Estimated by a model fitted to DFT

ML-predicted r2SCAN+rVV10 gives the Cr(110)/PtCoO2(11−20) interface (remark: this method has passed no lab check, and failed one on pairs that react) an ideal work of separation of 3.91 J m-2.

ML-predicted r2SCAN+rVV10 predicts that Fddd TiSi2(111) on Cmcm InBr(010) (remark: this method failed a lab check: work of separation) has an ideal work of separation of 0.54 J m-2.

ML-predicted r2SCAN+rVV10 predicts that P4/mbm Ta3B2(110) on F-43m AlP(110) (remark: this method failed a lab check: work of separation) has an ideal work of separation of 2.89 J m-2.

ML-predicted r2SCAN+rVV10 predicts that the ZrGe(001)/ZnTe(110) interface (remark: this method failed a lab check: work of separation) has an ideal work of separation of 0.77 J m-2.

ML-predicted r2SCAN+rVV10 predicts that I41/amd Sn(101) on Pna21 ZnCl2(110) (remark: this method failed a lab check: work of separation) has an ideal work of separation of 0.5 J m-2.

ML-predicted r2SCAN+rVV10 predicts that the tetragonal MoO2(101)/trigonal SiO2(10-10) interface (remark: this method failed a lab check: work of separation) has an ideal work of separation of 3.86 J m-2.

ML-predicted r2SCAN+rVV10 gives the Mo3Al2C(100)/ErSb(100) interface an ideal work of separation of 2.29 J m-2.

ML-predicted r2SCAN+rVV10 gives P63/mcm Zr5Ge3(10-10) on Fm-3m CaF2(110) (remark: this method failed a lab check: work of separation) an ideal work of separation of 1.28 J m-2.

ML-predicted r2SCAN+rVV10 predicts that the Cr2AlC(0001)/YP(100) interface has an ideal work of separation of 2.83 J m-2.

ML-predicted r2SCAN+rVV10 predicts that the ZrSi(001)/W5Si3(100) interface has an ideal work of separation of 2.43 J m-2.

ML-predicted r2SCAN+rVV10 gives the Cu3TaTe4(110)/tetragonal BaTiO3(110) interface an ideal work of separation of 0.72 J m-2.

ML-predicted r2SCAN+rVV10 gives the MgSiAs2(001)/Cs2O(10-14) interface an ideal work of separation of 1 J m-2.

ML-predicted r2SCAN+rVV10 predicts that the CaHCl(001)/Sr3P2O8(0001) interface has an ideal work of separation of 0.21 J m-2.

ML-predicted r2SCAN+rVV10 predicts that Fm-3m Co2MnGe(110) on P21/c LaTaO4(100) (remark: this method failed a lab check: work of separation) has an ideal work of separation of 1.31 J m-2.

ML-predicted r2SCAN+rVV10 predicts that the CuAlTe2(001)/MoO3(100) interface has an ideal work of separation of 0.16 J m-2.

ML-predicted r2SCAN+rVV10 gives the TaVO5(101)/Bi2O2Se(112) interface an ideal work of separation of 0.49 J m-2.

ML-predicted r2SCAN+rVV10 predicts that the Cu2SnTe3(101)/CaO2H2(0001) interface (remark: this method failed a lab check: work of separation) has an ideal work of separation of 0.24 J m-2.

ML-predicted r2SCAN+rVV10 gives the Ti3InN(100)/In(110) interface an ideal work of separation of 2.18 J m-2.

ML-predicted r2SCAN+rVV10 gives the NbP(103)/cubic C(100) interface (remark: this method failed a lab check: work of separation) an ideal work of separation of 2.88 J m-2.

ML-predicted r2SCAN+rVV10 gives Pm-3m Ni3Si(100) on P63/mmc Er(10-10) an ideal work of separation of 4.07 J m-2.

ML-predicted r2SCAN+rVV10 gives the MnPd(001)/WSe2(0001) interface (remark: this method failed a lab check: work of separation) an ideal work of separation of 0.96 J m-2.

ML-predicted r2SCAN+rVV10 predicts that P-3m1 SrMg2Bi2(10-11) on Cmcm CsCuO(010) has an ideal work of separation of 0.52 J m-2.

ML-predicted r2SCAN+rVV10 gives Fd-3m YPt2(110) on Fm-3m Cs2TeCl6(110) (remark: this method failed a lab check: work of separation) an ideal work of separation of 1.35 J m-2.

ML-predicted r2SCAN+rVV10 predicts that the PrOCl(001)/LiCl(100) interface has an ideal work of separation of 0.22 J m-2.